Machine-learning estimates, not calculations

orthorhombic perovskite-type NaTaO₃(010)–Rh(111) interface | estimated r²SCAN+rVV10 (remark: this method failed a lab check: a work of adhesion's change between two substrates) | ideal work of separation (W_sep) 0.8 J/m2
CdGeAs₂(100) on top of tetragonal GeO₂(110) | estimated r²SCAN+rVV10 | separation work 0.75 J/m2
Zr₂InN(0001) on top of Ga(100) | estimated r²SCAN+rVV10 | separation work 3.6 J/m2
V₃Ge(110) on top of GdNbO₄(110) | estimated r²SCAN+rVV10 (remark: this method failed a lab check: work of separation) | separation work 2.04 J/m2
P-6m2 NbN(10-11) on C2/m CuAl(10-1) | estimated r²SCAN+rVV10 | separation work 3.03 J/m2
hexagonal Si₃N₄(112̄0) on top of LiAlGe(110) | estimated r²SCAN+rVV10 | separation work 1.98 J/m2
Sr(101̄0) on top of MoSe₂(0001) | estimated r²SCAN+rVV10 (remark: this method failed a lab check: work of separation) | separation work 0.97 J/m2
K(100) on top of NdZn(110) | estimated r²SCAN+rVV10 | separation work 0.65 J/m2
CrB-type YSi(010)–Os(0001) interface | estimated r²SCAN+rVV10 (remark: this method has passed no lab check, and failed one on pairs that react) | ideal work of separation (W_sep) 3 J/m2
CoPt(101) on top of TmMg(110) | estimated r²SCAN+rVV10 | separation work 3.92 J/m2
body-centered cubic W(100) on top of Ti(101̄0) | estimated r²SCAN+rVV10 | separation work 5.7 J/m2
body-centered cubic W(110) on top of Ni₃Se₂(101̄1) | estimated r²SCAN+rVV10 | separation work 2.84 J/m2